Wherever a method is named below, the value is a machine-learned estimate of what it would give, not a calculation or measurement. Some random noise has been added.

ML-predicted HSE06 hybrid DFT | Pt$_\text{i}$–S$_\text{i}$ in diamond (C) | binding energy E$_b$ (energy released on pairing) for neutral pair from neutral constituents | 6.6 eV
If ML-predicted HSE06 hybrid DFT is used for the first-neighbour pair formed by one B atom in place of a host W atom and an extra Fe atom on the monolayer in monolayer WS2, the resulting binding energy (separated minus paired, all defects neutral) is 4.9 eV.
The value we adopt for the ML-predicted HSE06 hybrid DFT binding energy (positive if they attract) (between neutral defects) of a missing Hf atom paired with Au in an interstitial position in monoclinic HfO2 is 7.3 eV.
For a Pd–Re defect pair (Pd_{i}–Re_{Zr}) in baddeleyite (zirconium(IV) oxide), ML-predicted HSE06 hybrid DFT gives the binding energy of the complex (neutral defects, positive = bound) as about 3.40 eV.
